Compound & Space group & System & Functional & Remark & Transition level below conduction band (+1/0) [eV] \\
\hline
calcium bismuth oxide CaBi$_2$O$_4$ & C2/c & nickel-for-calcium substitution & ML-DFT-HSE06 & further charges may be stable & 2.71 \\
ordered MgTe$_{0.75}$Se$_{0.25}$ & Pm$\bar{3}$m & selenium self-interstitial & ML-DFT-HSE06 & further charges may be stable & 1.43 \\